orthorhombic AlTa₂Y₆O₁₅ (C222₁) by ML-r2SCAN → maximum thin-film energy harvesting figure of merit 0.60 GPa
hexagonal CuAgGd₂O₄ (P6̄m2) by ML-r2SCAN → maximum thin-film energy harvesting figure of merit 0.03 GPa
ZnSnAsP (I212121) by ML-r2SCAN → maximum thin-film energy harvesting figure of merit 0.03 GPa
cubic K₂WO₆Se (P2₁3) by ML-r2SCAN → maximum thin-film energy harvesting figure of merit 1.15 GPa